Surrogate-model predictions for real and hypothetical materials.

We ran ML-r²SCAN+rVV10 on MgCd2ZnSe4 [I-42m] and found that its G is 17.4 GPa. When Ta$_4$Ge$_2$C [Pbam] is calculated with ML-DFT (r2SCAN), the G is 112 GPa. When Sc$_4$Si$_2$Te$_8$S [P3m1] is calculated with ML-r²SCAN+rVV10, the G is 16.5 GPa. We ran ML-r²SCAN+rVV10 on V3Si2 [P4/mbm] and found that its G is 128 GPa.